Approximate values: calculated results with some random noise added.

With the approximate HSE06 functional, the metastable charge-state transition level (-/2-) under the CBM for a vacancy on the oxygen sublattice complexed with hydrogen in an interstitial position in alpha-alumina (R-3c) works out to about 0.6 eV.
The value we adopt for the approximate r2SCAN peak energy of the highest guest-atom jump of diffusion of silicon-site nitrogen via silicon vacancies in 4H-silicon carbide (P63mc, 2- charge state, unpaired electrons: 1) is about 4.75 eV.
The ideal work of separation with unrelaxed surfaces that approximate r2SCAN assigns to the interface between WSi3 and a-ZrO2 (remark: a learned potential made the glass) is about 2.17 J/m².
Our approximate r2SCAN estimate of the charge-state transition level (2+/+) referenced to the VBM for zirconium-site aluminum complexed with a vacancy on the oxygen sublattice in HZO (Pc, ordered alloy phase) is -0.32 eV.
This section concerns zinc-site sodium complexed with a vacancy on the zinc sublattice in zincite (zinc oxide) (remark: the host may rearrange around Na_Zn–v_Zn(0); a level of Na_Zn may be missing), whose binding energy of the complex (neutral defects, energy released on pairing) in approximate HSE06 is about 1.5 eV.
Entry for interstitial copper at the interface of GaP grown on (001)-oriented silicon (at a coverage of 1.69 × 10¹⁴ atoms cm⁻²): approximate HSE06 energy of segregation to the interface from within GaP = -0.71 eV.
For hafnium-site zirconium complexed with hafnium-site zirconium in monoclinic hafnium oxide, the binding energy of the complex ((Zr_Hf–Zr_Hf)⁻ formed from Zr_Hf⁻ + Zr_Hf⁰, energy released on pairing) at the approximate r2SCAN level of theory is 0.02 eV.
The approximate r2SCAN functional places the segregation energy at the most favorable site for Mo in Au at 900 K at about -0.1 eV.
